Estimates for ideal, clean interfaces

{"formula": "Pnnm FeSe2(101) with a P63mc InN(11-20) overlayer", "xc": "ML-r2SCAN+rVV10", "work of interfacial separation [J/m^2]": 1.28}
{"formula": "F-43m ZnS(110) with a R-3m CaCN2(11-20) overlayer", "xc": "ML-r2SCAN+rVV10", "work of interfacial separation [J/m^2]": 0.79}
{"formula": "R-3 CaSnF6(01-12) with a 4H SiC(0001)A overlayer", "xc": "ML-r2SCAN+rVV10", "work of interfacial separation [J/m^2]": 2.01}
{"formula": "Be(0001) on a TaC(001) substrate", "xc": "ML-r2SCAN+rVV10", "remark": "this method has passed no lab check, and failed one on pairs that react", "work of separation (WoS) [J/m^2]": 2.07}
{"formula": "Fd-3m LuIr2(100) with an I4/mmm In(001) overlayer", "xc": "ML-r2SCAN+rVV10", "work of interfacial separation [J/m^2]": 2.7}
{"formula": "Pnma NiSi(001) with a Pmmn Cu3Al(021) overlayer", "xc": "ML-r2SCAN+rVV10", "work of interfacial separation [J/m^2]": 2.81}
{"formula": "P63/mmc CuS(0001) with a Cmce Ga(100) overlayer", "xc": "ML-r2SCAN+rVV10", "work of interfacial separation [J/m^2]": 1.17}
{"formula": "P4/nmm TaMoN(001) with an Im-3m Mo(111) overlayer", "xc": "ML-r2SCAN+rVV10", "work of interfacial separation [J/m^2]": 2.52}
{"formula": "P63/mcm Sc5Ge3(10-10) with a Fm-3m Ag(100) overlayer", "xc": "ML-r2SCAN+rVV10", "work of interfacial separation [J/m^2]": 2.3}
{"formula": "P42/nmc HfO2(001) with a P6/mmm NdGa2(0001) overlayer", "xc": "ML-r2SCAN+rVV10", "remark": "this method failed a lab check: work of separation", "work of interfacial separation [J/m^2]": 1.81}
{"formula": "Cmcm Ta3N5(110) with a Pm-3m HoTl(100) overlayer", "xc": "ML-r2SCAN+rVV10", "remark": "this method failed a lab check: work of separation", "work of interfacial separation [J/m^2]": 3.01}
{"formula": "Cmcm Ca3VN3(010) with a Pmmn Cu3Al(021) overlayer", "xc": "ML-r2SCAN+rVV10", "remark": "this method failed a lab check: work of separation", "work of interfacial separation [J/m^2]": 1.44}
{"formula": "I41/amd YSi2(001) with a P6/mmm ThNi2(10-10) overlayer", "xc": "ML-r2SCAN+rVV10", "work of interfacial separation [J/m^2]": 4.37}
{"formula": "R-3m KErTe2(10-14) with a Pm-3m LaMg(110) overlayer", "xc": "ML-r2SCAN+rVV10", "remark": "this method failed a lab check: work of separation", "work of interfacial separation [J/m^2]": 1.01}
{"formula": "Fm-3m RbH(100) on P42/mnm FeGa3(001)", "xc": "ML-r2SCAN+rVV10", "work of interfacial separation [J/m^2]": 1.07}
{"formula": "P-3m1 La2O2S(01-11) with a P63/mmc Co(0001) overlayer", "xc": "ML-r2SCAN+rVV10", "remark": "this method failed a lab check: work of separation", "work of interfacial separation [J/m^2]": 1.25}
{"formula": "R-3m PtCoO2(0001) on R-3m RbSmSe2(0001)", "xc": "ML-r2SCAN+rVV10", "remark": "this method failed a lab check: work of separation", "work of interfacial separation [J/m^2]": 1.13}
{"formula": "R-3c Zr3O(10-11) with an I41/amd Sn(101) overlayer", "xc": "ML-r2SCAN+rVV10", "work of interfacial separation [J/m^2]": 2.7}
{"formula": "Fm-3m Ag(111) with a Cmcm YGe(001) overlayer", "xc": "ML-r2SCAN+rVV10", "work of interfacial separation [J/m^2]": 1.65}
{"formula": "F-43m ZrCoBi(100) with a Cmce Ba2PdF6(100) overlayer", "xc": "ML-r2SCAN+rVV10", "work of interfacial separation [J/m^2]": 1.55}
{"formula": "P63/mmc LaSeF(10-10) with a P4/mmm TiAlN2(001) [rock salt (100)] overlayer", "xc": "ML-r2SCAN+rVV10", "remark": "this method failed a lab check: work of separation", "work of interfacial separation [J/m^2]": 0.98}
{"formula": "Fm-3m BaO(100) with a Pnma ZrGe(110) overlayer", "xc": "ML-r2SCAN+rVV10", "remark": "this method failed a lab check: work of separation", "work of interfacial separation [J/m^2]": 1.18}
{"formula": "P4/mmm K2PdCl4(001) on Ia-3 In2O3(100)", "xc": "ML-r2SCAN+rVV10", "work of interfacial separation [J/m^2]": 0.93}
{"formula": "P63mc KSnAs(10-10) with a Fm-3m Pd(110) overlayer", "xc": "ML-r2SCAN+rVV10", "remark": "this method failed a lab check: work of separation", "work of interfacial separation [J/m^2]": 2.18}
{"formula": "Pnnm CuSe2(010) with a Pm-3m TiRe(111) overlayer", "xc": "ML-r2SCAN+rVV10", "work of interfacial separation [J/m^2]": 4.09}
{"formula": "Cmcm ZrSi(010) with a Pm-3m YbIn(111) overlayer", "xc": "ML-r2SCAN+rVV10", "work of interfacial separation [J/m^2]": 1.99}
{"formula": "Fm-3m TiC(100) with a Pnma Pd3B(001) overlayer", "xc": "ML-r2SCAN+rVV10", "work of interfacial separation [J/m^2]": 2.41}
{"formula": "Fm-3m AgBr(100) with a P-3m1 Co2AlSi2(0001) overlayer", "xc": "ML-r2SCAN+rVV10", "remark": "this method failed a lab check: work of separation", "work of interfacial separation [J/m^2]": 1.14}
{"formula": "Pnnm FeAs2(010) with a Fm-3m Au(100) overlayer", "xc": "ML-r2SCAN+rVV10", "remark": "this method failed a lab check: work of separation", "work of interfacial separation [J/m^2]": 1.78}
{"formula": "P21/m HfSe3(101) with a Pm-3m TbMg(100) overlayer", "xc": "ML-r2SCAN+rVV10", "remark": "this method failed a lab check: work of separation", "work of interfacial separation [J/m^2]": 3.45}
{"formula": "TiAl(101) on BeO(11−20) (wurtzite structure)", "xc": "ML-r2SCAN+rVV10", "remark": "this method failed a lab check: a work of adhesion's change between two substrates", "work of separation (WoS) [J/m^2]": 0.95}
{"formula": "Pbam PbZrO3(100) with a Cmce KO(110) overlayer", "xc": "ML-r2SCAN+rVV10", "work of interfacial separation [J/m^2]": 0.95}